Formula; Theory; Remark; Conduction band offset (B0.7La0.3O1.5 relative to GaAs) [eV]
amorphous B0.7La0.3O1.5 on GaAs; ML-r2SCAN with hybrid band edges; "a learned potential made the glass; this method failed a lab check"; 3.17